Machine-learning estimates, not calculations

| Crystal | Space group | System | Functional | Remark | Transition level above valence band (+1/0) [eV] |
|---|---|---|---|---|---|
| diamond cubic Si | Fd-3m | Te on Si's site next to interstitial vanadium (V, which isn't a vacancy) | surrogate HSE | shallow levels aren't counted | 1.05 |